{"formula": "Pt2VTa5", "sg": "No. 115", "xc": "ML-r2SCAN", "L*": 83.5}
{"formula": "LaNi2Zn2In2", "sg": "I4/mmm", "xc": "ML-r2SCAN", "L*": 78.3}
{"formula": "Ca8Ni2Ag", "sg": "P-1", "xc": "ML-r2SCAN", "L*": 83.5}
{"formula": "Hf3Sc2Ge4", "sg": "No. 14", "xc": "ML-r2SCAN", "L*": 73.3}